Properties predicted by machine learning for materials that may not exist (not calculations).

Crystal, Method, Remark, Result
AlAs/Hg0.375Cd0.375Mg0.25S0.625Se0.375 heterostructure (substrate: InP(001)), ML-HSE06 + SOC, this method failed a lab check, barrier height for electrons going from AlAs to Hg0.375Cd0.375Mg0.25S0.625Se0.375 -0.92 eV
glassy Al24.4Sc11.4Si4.6W1.7O37.6N20.3, ML-r2SCAN+rVV10, a learned potential made the glass, density (d) 3.55 g/cm³